| Compound | Method | Remark | Work of separation per unit area [J/m^2] |
|---|---|---|---|
| tetragonal KAlF₄(001)/cubic ZrO₂(111) interface, lattice match 2 | ML-r2SCAN+rVV10 | this method failed a lab check | 0.20 |